Estimates from a network trained on simulations for known or invented materials (not simulated directly).

We ran ML-DFT-r2SCAN on Ba3NbN3Cl2 (space group P63cm) and found that its bulk modulus of elasticity is 55 GPa.
We ran ML-DFT-r2SCAN on CaPd9Sn2 (space group P4/mmm, no. 123) and found that its bulk modulus of elasticity is 145 GPa.
We ran ML-r²SCAN+rVV10 on Rb4Cd2Pb2Br9Cl3 (space group P21) and found that its bulk modulus of elasticity is 23 GPa.
We ran ML-DFT-r2SCAN on Ca2TiMg3 (space group I4/mmm, no. 139) and found that its bulk modulus of elasticity is 33 GPa.
We ran ML-DFT-r2SCAN on CuGa2Se4 (space group P-42m, no. 111) and found that its bulk modulus of elasticity is 47 GPa.
When Lu3LaO3 (space group C2/m, no. 12) is calculated with ML-DFT-r2SCAN, the bulk modulus of elasticity is 98 GPa.
When SrRhPb (space group P-62m, no. 189) is calculated with ML-DFT-r2SCAN, the bulk modulus of elasticity is 66 GPa.
When La2Rh3AgAl4 (space group P-4m2, no. 115) is calculated with ML-DFT-r2SCAN, the bulk modulus of elasticity is 109 GPa.